Neural-network predictions for materials that may not exist.

Ca9Zr4Zn6Ag4Hg3 (P3m1)
functional: ML-DFT (r2SCAN)
ω_p: 1.95 eV

amorphous As30Ge28S42
functional: ML-r2SCAN+D3
remark: a learned potential made the glass
formation energy per atom: -0.10 eV per atom

non-crystalline silicon scandium lanthanum oxynitride (Si0.69Sc0.27La0.04O1.274N0.381)
functional: ML-DFT (r2SCAN)
remark: a learned potential made the glass
formation energy per atom: -2.67 eV per atom

CuSc3O6 (Cmmm), neutral v_Cu defect, Cu-rich growth conditions
functional: ML-DFT (r2SCAN)
E_f: 4.46 eV